This document contains no calculations or measurements, only machine-learned estimates of what each named method would give. Some random noise has been added.

Here the neutral complex binding energy for the first-neighbour pair formed by the V_Mo defect and a single As atom replacing Se in monolayer MoSe2 is given by ML-predicted HSE06 as 1.4 eV.
In this work, the binding energy (energy released when two neutral defects form a neutral pair) for the 1NN complex of the Na_i defect with Nb at an interstitial site in bixbyite In2O3 at the ML-predicted HSE06 level is about -0.8 eV.
Method: ML-predicted HSE06; property: defect-defect binding energy; structure: Pd occupying one Te site adjacent to an adsorbed H atom in monolayer MoTe2 (remark: all defects neutral); value: about 2.0 eV.
With ML-predicted HSE06, the pair binding energy (neutral charge states, negative if unbound) for the W_i defect adjacent to Ta substituting for Si in zircon, ZrSiO4 is about 0.6 eV.
The pair binding energy obtained with ML-predicted HSE06 for the nearest-neighbour pair of the H_O substitutional defect and a single Ag atom replacing In in In2O3 (Ia-3) (remark: all defects neutral) is about 1.3 eV.
ML-predicted HSE06 predicts the defect-defect binding energy for Sb substituting for Se and the Nb_i defect side by side in ZnSe (remark: all defects neutral) to be 2.9 eV.
Method: ML-predicted HSE06; property: neutral binding energy (referenced to the two isolated neutral defects, positive if pairing is favoured); structure: the 1NN complex of Hf at an interstitial site with Te at a site normally held by O in Al2O3 (R-3c); value: 0.97 eV.
In the ML-predicted HSE06 description of the Ca vacancy next to P at a site normally held by Ca in CaF2 (remark: all defects neutral), the pairwise binding energy is 6.3 eV.
Note on a defect pair in SiO2 with Ca at a site normally held by Si next to Te at a site normally held by O: pairing energy (isolated neutral defects minus neutral pair, positive if bound) with ML-predicted HSE06 is 4.6 eV.
Within the ML-predicted HSE06 approximation, the pair binding energy (neutral charge states, negative if unbound) for the Y-on-Zn substitution and one Ti atom in an interstitial position in adjacent positions in the zinc-blende ZnSe lattice takes the value about 0.5 eV.
Applied to a defect pair in monolayer WS2 with an adsorbed Sc atom next to an extra Zn atom on the monolayer, ML-predicted HSE06 gives the pair dissociation energy (energy needed to split the neutral pair into isolated neutral defects) as about 2.03 eV.
This section concerns Bi at a site normally held by Hf immediately neighbouring Se substituting for O in HfO2 (P21/c), whose neutral binding energy (referenced to the two isolated neutral defects, positive if pairing is favoured) in ML-predicted HSE06 is about 0.3 eV.
Method: ML-predicted HSE06; property: binding energy (drop in energy from two distant neutral defects to one neutral pair); structure: a defect pair in GaAs with one Cr atom in an interstitial position next to the Pd interstitial; value: 1.07 eV.
